Estimates, from a fitted model

Each compound, then its ML-estimated second-order elastic constant C12 [GPa]
ScNi2N2C: 147
Rb3Cd3SbF12: 31.0
Mg0.98Ge0.02H2O2: 42.1
CrGe2: 40.5
MnCoIr (Fm-3m): 164
Re0.75W0.25B2: 192
CrCoNi0.6Ge0.4: 125
InAsS4: 3.72
GaTiCu2: 124
ordered KI0.25Br0.75: 5.7
LuCo2B2C: 156
Mn0.64Fe0.36: 77
DySbO4 (I41/amd): 54
MgFe2P2O9: 76
KI0.95Br0.05: 4.70
Fe2PdCo: 140
Fe0.78Ni0.22: 124
Cr0.99Ni0.01: 67
Cd2Si (Fm-3m): 42.1
Pd0.96Ti0.04: 158
Ho2Ti2S7: 49.2
K2YGaS2O10: 36.1
Cr0.1V0.9: 124
Ca2TiO4: 86